* tetragonal HgCaTe₂ (space group No. 122): ML-r²SCAN+rVV10 and r²SCAN frequency of the strongest IR mode 176 1/cm
* Ta2CuF12 (space group P-1): ML-r²SCAN+U+rVV10 and HSE06 frequency of the strongest IR mode 568 1/cm
* trigonal KLiGeF₆ (space group No. 149): ML-r²SCAN+rVV10 and r²SCAN frequency of the strongest IR mode 535 1/cm
* monoclinic DyMoO₄Br (space group No. 14): ML-r2SCAN meta-GGA frequency of the strongest IR mode 860 1/cm
* monoclinic GaNb₃N₆ (space group No. 11): ML-r2SCAN meta-GGA frequency of the strongest IR mode 265 1/cm
* monoclinic Li₂MnV₂O₇ (space group No. 14): ML-r²SCAN+U and HSE06 frequency of the strongest IR mode 739 1/cm
* K8CuAs3 (space group P-43m): ML-r²SCAN+rVV10 and r²SCAN frequency of the strongest IR mode 146 1/cm
* monoclinic Bi₃RhS₄Cl₄ (space group No. 14): ML-r²SCAN+rVV10 and r²SCAN frequency of the strongest IR mode 146 1/cm
* triclinic CuZn₂WO₆ (space group No. 1): ML-r²SCAN and HSE06 frequency of the strongest IR mode 536 1/cm
* SiNb(AsO4)3 (space group R3c): ML-r2SCAN meta-GGA frequency of the strongest IR mode 799 1/cm
* tetragonal Ba₂Sr₂SbAsO (space group No. 107): ML-r²SCAN+rVV10 and r²SCAN frequency of the strongest IR mode 260 1/cm
* Ca₃Al₂Ge₃O₁₂ garnet: ML-r2SCAN meta-GGA frequency of the strongest IR mode 632 1/cm
* rhombohedral Ga₇AlO₁₂ (space group No. 148): ML-r²SCAN and HSE06 frequency of the strongest IR mode 457 1/cm
* tetragonal strontium peroxide (space group No. 140): ML-r2SCAN meta-GGA frequency of the strongest IR mode 207 1/cm
* RhSbS (space group P213): ML-r2SCAN meta-GGA frequency of the strongest IR mode 262 1/cm
* monoclinic Ag₅AlF₈ (space group No. 12): ML-r2SCAN meta-GGA frequency of the strongest IR mode 580 1/cm
* K2Sr14Ge3Te9 (space group R3): ML-r²SCAN+rVV10 and r²SCAN frequency of the strongest IR mode 122 1/cm
* monoclinic C₁₂H₂₄F₂SrN₆O₇ (space group No. 5): ML-r²SCAN+rVV10 and r²SCAN frequency of the strongest IR mode 3107 1/cm
* monoclinic FeSi₁₆C₁₅ (space group No. 8): ML-r2SCAN meta-GGA frequency of the strongest IR mode 733 1/cm
* triclinic LiAg₂Bi₃Sb₂Se₆S₄ (space group No. 2): ML-r2SCAN meta-GGA frequency of the strongest IR mode 120 1/cm
* monoclinic Sr₃Ca₂Hg₂Te₁₃ (space group No. 8): ML-r²SCAN+rVV10 and r²SCAN frequency of the strongest IR mode 122 1/cm
* tetragonal H₁₂I₄Br₂O₃ (space group No. 139): ML-r2SCAN meta-GGA frequency of the strongest IR mode 3015 1/cm
* orthorhombic TbYO₃ (space group No. 62): ML-r2SCAN meta-GGA frequency of the strongest IR mode 335 1/cm
* triclinic MgGa₂SeS₃ (space group No. 1): ML-r2SCAN meta-GGA frequency of the strongest IR mode 326 1/cm
* orthorhombic PO₂ (space group No. 31): ML-r2SCAN meta-GGA frequency of the strongest IR mode 994 1/cm
* monoclinic C₈H₄CaO₄ (space group No. 14): ML-r2SCAN meta-GGA frequency of the strongest IR mode 1758 1/cm
* rhombohedral Li₆Nd₂Cd₉P₂O₂₀ (space group No. 166): ML-r²SCAN and HSE06 frequency of the strongest IR mode 730 1/cm
* orthorhombic Li₂Ca₂La₁₂Se₉N₈ (space group No. 62): ML-r²SCAN+rVV10 and r²SCAN frequency of the strongest IR mode 308 1/cm
* triclinic Ca₂La₂TaCoN₆ (space group No. 2): ML-r²SCAN and HSE06 frequency of the strongest IR mode 457 1/cm
* Ca3Ga2Zr3O12 (space group Ia-3d): ML-r2SCAN meta-GGA frequency of the strongest IR mode 432 1/cm
* hexagonal Li₃CaZr₂Nb₃CuO₁₅ (space group No. 194): ML-r²SCAN and HSE06 frequency of the strongest IR mode 319 1/cm
* tetragonal YAl₃S₆ (space group No. 109): ML-r²SCAN+rVV10 and r²SCAN frequency of the strongest IR mode 401 1/cm